Neural-network predictions for real and hypothetical materials (not calculations)

crystal, space group, method, states at the Fermi level [per eV per atom]
Zr2Co12Si7, P-6, ML-r2SCAN, 0.434
La3Ru3Ga2, "Cmcm, no. 63", ML-r2SCAN, 0.558
Pd5Ag2, "C2/c, no. 15", ML-r2SCAN, 0.99
GaNiZn2, Cmcm, ML-r2SCAN, 0.274